W3Ti on amorphous HfSiO4
functional: ML-r2SCAN
remark: a learned potential made the glass
unrelaxed work of separation: 2.3 J/m²

rhombohedral Y2Mn3Ni (space group R-3m)
functional: ML-LDA
bulk modulus: 122 GPa

Pbam PbZrO3(011) on Cc Cu2SiSe3(010)
functional: ML-r2SCAN+rVV10
remark: this method failed a lab check
work of separation: 1.0 J/m²

As6Se27Si11Te56 glass
functional: ML-r2SCAN+D3
remark: a learned potential made the glass
formation energy: 0.0 eV/atom

B2O3/La2O3/Ta2O5-doped SiO2 glass (13.2 mol% B2O3, 4.2 mol% La2O3 and 2.4 mol% Ta2O5)
functional: ML-r2SCAN with HSE06's shift
remark: a learned potential made the glass; this method failed a lab check
estimated Tauc gap: 6.3 eV

trigonal Ga2Mn (01-14) (space group P-3m1)
functional: ML-r2SCAN
work function: 4.3 eV

La8Ir15Rh3O16 (space group P3)
functional: ML-r2SCAN
energy of formation: -1.8 eV/atom

SrLa4Y3Se8 (space group R-3m)
functional: ML-r2SCAN+rVV10
estimated band gap: 0.0 eV

tetragonal CoPt2Al4 (space group P4/m)
functional: ML-r2SCAN
shear modulus: 78 GPa

single-layer ZrS3 supported on Pd(110)
functional: ML-r2SCAN+rVV10 with HSE06 band edges
remark: this method failed a lab check
electron barrier: 0.5 eV

Hf0.8Al0.18Ti0.02O1.91 glass
functional: ML-r2SCAN
remark: a learned potential made the glass
static dielectric constant: 18

CdSTe (Te fraction 0.6875)–ZnMgTe (Zn fraction 0.1875) heterointerface (substrate: CdTe(110))
functional: ML-HSE06+SOC
remark: this method failed a lab check
electron barrier from the first layer into the second: 1.2 eV